MgF2(110)/ZrOS(100) heterostructure; ML-r2SCAN+rVV10 with HSE06 band edges; valence offset (film less substrate): -4.65 eV
Al0.6875Ga0.3125P0.625Sb0.375/In0.1875Al0.5Ga0.3125As interface on a (001) GaAs substrate; ML-HSE06 + spin-orbit coupling (remark: this method failed a lab check); hole barrier from the first layer into the second: 0.25 eV
SnLu2Te4 (2L); ML-r2SCAN+rVV10 (remark: this method failed a lab check); work of separation: 0.298 J/m²
amorphous Ti80Ag9Nb8Ta3 oxide; ML-r2SCAN+rVV10 (remark: a learned potential made the glass); density: 4.50 g/cm³
Co2GeO4 (cobalt orthogermanate) [Pnma, #62], V(Co) migration, ion charge: 2, path: the easiest; ML-r2SCAN+U on a learned potential's paths; migration barrier: 0.71 eV
ZnCr2S4 (zinc thiochromite) [Fd-3m, #227]; ML-r²SCAN (remark: without LO-TO splitting); top optical phonon: 393 cm-1
LaOF(100)/InSb(110) heterostructure; ML-r2SCAN+rVV10 with HSE06 band edges; valence offset (film less substrate): -3.33 eV
RbMgBO3 [C2/m, #12]; ML-r2SCAN and HSE06; static permittivity: 6.33
melt-quenched amorphous In0.76Sn0.12Si0.12O1.62; ML-r²SCAN (remark: a learned potential made the glass); static dielectric constant: 14.6
Pd(111) on N-ended TaN(11−21) (ε-TaN structure); ML-r2SCAN+rVV10 (remark: this method failed a lab check); work of separation: 3.15 J/m²
NaTlTe [P6_3/mmc, #194]; ML-r2SCAN+rVV10; energy of formation: -0.68 eV/atom
FePt(100)/spinel CdAl2Se4(110) interface, lattice match 4; ML-r2SCAN+rVV10 with HSE06 band edges (remark: this method failed a lab check); electron barrier: 0.82 eV
Ca2BiO2(TaO4) [Cmc2_1, #36], neutral V(O), O-rich; ML-r2SCANh; defect formation energy: 4.62 eV
melt-quenched amorphous silicon magnesium tantalum oxynitride (Mg/(Si+Mg+Ta) = 0.32, Ta/(Si+Mg+Ta) = 0.13, N/(N+O) = 0.05); ML-r²SCAN (remark: a learned potential made the glass); formation energy: -2.81 eV/atom
HoB3O6 [R-3]; ML-r2SCAN+rVV10; hole mass: 3.3 m_e
C22H14Br2F4N6O2Zn [C2, #5]; ML-r2SCAN+rVV10; predicted band gap: 2.97 eV
SrSn0.5Hf0.5O3/NaSb0.5Ta0.5O3 interface on a (001) SrTiO3 substrate; an ML model of a dielectric-dependent hybrid + spin-orbit coupling (remark: this method failed a lab check); electron barrier from the first layer into the second: -1.72 eV
CaPb2O2Cl2 [C2/m, #12]; ML-r2SCAN+rVV10; mean electron mass: 0.55 m_e
La2ZnMnO6 [P21/c]; ML-r2SCAN+U; shear modulus: 72 GPa
Ir3Hf electrode on amorphous HfO2; ML-r²SCAN (remark: a learned potential made the glass; this method failed a lab check); effective work function: 4.30 eV
SrZnAs2 [Pnma, #62]; ML-r²SCAN; energy of formation: -0.83 eV/atom
Mg2TiO4 (dimagnesium titanate) [P4_122, #91], C(O); ML-r2SCAN with HSE06 band edges (remark: further charges may be stable); transition level above valence band (0/-1): 3.16 eV
Ni2BeSnTe4 [I-4, #82]; ML-r2SCAN+rVV10 (remark: without LO-TO splitting); top optical phonon: 431 cm-1
melt-quenched amorphous Ga0.2Ge0.31Si0.05Se0.44; an ML model of a learned potential; density: 4.61 g/cm³
LiAlSiS4 [P-1], (101) surface; ML-r2SCAN+rVV10; ionization energy: 6.39 eV
C6H8Mn3O10As2 [P2_1/c, #14]; ML-r2SCAN+rVV10; hole mass: 20.0 m_e
CrFeP4O12 [P-1, #2]; ML-HSE06, on the structure from r2SCAN+U; electronic permittivity in HSE06: 2.60
CdAlIO6 [Fmm2]; ML-HSE06; predicted band gap: 3.25 eV
Li4O(O2) [Fddd]; ML-r2SCAN and HSE06; static permittivity: 7.9
Hf3H [P-3m1, #164], (21-30) facet; ML-RPBE; adsorption energy of O by RPBE: -3.19 eV
Sc2Mg2Al3 [Cmmm, #65]; ML-r²SCAN; plasma frequency: 3.81 eV
Ba5TeSe4 [R-3m, #166], neutral V(Se), Se-rich; ML-r2SCAN+rVV10; defect formation energy: 5.00 eV